This document contains no calculations or measurements, only machine-learned estimates of what each named method would give. Some random noise has been added.

Note that the ML-predicted r2SCAN dopant segregation energy (positive if the dopant prefers the semiconductor interior to every interface site) for W at an interstitial site at the interface that Si(001) forms with amorphous Si0.9Ge0.1O2 (remark: an idealized interface; a learned potential made the glass) is 0.1 eV.
Density functional theory with ML-predicted r2SCAN puts the segregation energy per atom (most stable interface position minus a position inside the semiconductor) for the Ti2AlC/SiGe(001) interface with the Ga_Si substitutional defect (remark: an idealized interface) at -0.6 eV.
In the case of the As-on-Si substitution at the buried interface of Re2P-covered Si(001) (remark: an idealized interface), the bulk-to-interface segregation energy from ML-predicted r2SCAN is -0.6 eV.
The segregation energy (energy change on moving the dopant from inside the semiconductor to its most stable interface site) for one Cr atom in an interstitial position at the interface of Si(110) with an overlayer of Ca5Ge3 (remark: an idealized interface), according to ML-predicted r2SCAN, is -1.2 eV.
The short answer is that the ML-predicted r2SCAN interface segregation energy (lowest-energy interface site minus semiconductor bulk site) for the amorphous Tm0.7Al0.3O0.91N0.39/SiGe3(001) heterointerface hosting interstitial Mn (remark: an idealized interface; a learned potential made the glass) is -2.0 eV.
At the ML-predicted r2SCAN level, the best-site segregation energy (interface minus semiconductor interior) for one C atom in place of a host Si atom at the interface of VPt3 (relaxed from COD 2311011) on SiGe(001) (remark: an idealized interface) is -0.7 eV.
The dopant segregation energy obtained with ML-predicted r2SCAN for the C_Ge substitutional defect at the plane of contact between RhGe (MnP type) and Ge(001) (remark: an idealized interface) is about 0.1 eV.
With ML-predicted r2SCAN, the interfacial segregation energy for Er (hcp) on Si(001) with a single B interstitial at the interface (remark: an idealized interface) is about -4.32 eV.
We report the ML-predicted r2SCAN segregation energy (best interface site versus semiconductor bulk, negative values favour pile-up) for a single Pd interstitial at the interface of Si(001) with an overlayer of RhSn2 (remark: an idealized interface) as -1.59 eV.
For the segregation energy (negative when the best interface site is more stable than a site inside the semiconductor) for a single Cu interstitial at an interface site in the LaB6 (relaxed from COD 2104747)/Si(111) stack (remark: an idealized interface), the ML-predicted r2SCAN value is -1.1 eV.
In this work, the segregation energy (energy change on moving the dopant from inside the semiconductor to its most stable interface site) for the Zr2Rh/Ge(111) interface with an extra Cu atom between lattice sites (remark: an idealized interface) at the ML-predicted r2SCAN level is about -2.0 eV.
